Estimates for ideal, clean interfaces

According to surrogate r2SCAN+rVV10, a film of hexagonal BaAg5(11-21) on cubic LaZn(110) has a work of separation of 1.66 J/m².

At the surrogate r2SCAN+rVV10 level, a film of tetragonal Ti4O5(100) on α-W(100) shows a work of separation of 3.9 J/m².

According to surrogate r2SCAN+rVV10, a film of pyrite CuS2(110) on NaCl-type PaN(100) has a work of separation of 2.93 J/m².

At the surrogate r2SCAN+rVV10 level, a film of L12 VRh3(110) on cubic CuI(110) (remark: this method failed a lab check: work of separation) shows a work of separation of 1.78 J/m².

At the surrogate r2SCAN+rVV10 level, a film of face-centered cubic Ni(110) on tetragonal Cu2HgGeS4(103) (remark: this method failed a lab check: work of separation) shows a work of separation of 2.69 J/m².

At the surrogate r2SCAN+rVV10 level, a film of tetragonal Ir3Si(001) on rhombohedral Sb(0001) shows a work of separation of 2.09 J/m².

According to surrogate r2SCAN+rVV10, a film of orthorhombic Zr2Se(010) on tetragonal FePt(101) has a work of separation of 3.42 J/m².

At the surrogate r2SCAN+rVV10 level, a film of tetragonal Ti4O5(100) on α-Tl(10-10) shows a work of separation of 1.14 J/m².